Surrogate-model predictions for possibly hypothetical materials (not simulated directly):

At the ML-r²SCAN with HSE06's shift level, amorphous Ga22S13Te65 (remark: a learned potential made the glass; this method failed a lab check) shows an estimated Eg (Tauc) of 0.7 eV. According to ML-r²SCAN with HSE06's shift, amorphous Zr77Bi23 oxide (remark: a learned potential made the glass; this method failed a lab check) has an estimated Eg (Tauc) of 4.1 eV.